Machine-learning estimates for materials that may not exist.

Q: What does ML-r²SCAN+rVV10 give for the ML GaSe/Au(100) interface?
A: The unrelaxed separation energy per unit area is 0.55 J m-2.

Q: What does ML-r²SCAN with HSE06 band edges give for V(Ta) in Ta16TlLi15O48 [#2] (remark: further charges may be stable)?
A: The ε(+1/0) − Ev is 0.44 eV.

Task: estimate the ML-r²SCAN+rVV10 result for MnAs2S4 [#12].
Answer: formation energy from the elements -0.39 eV atom⁻¹

Q: What does ML-r²SCAN+rVV10 with HSE06 band edges give for Fm-3m Al(100) on Pa-3 FeS2(100) (remark: this method failed a lab check)?
A: The n-type Schottky barrier is 0.38 eV.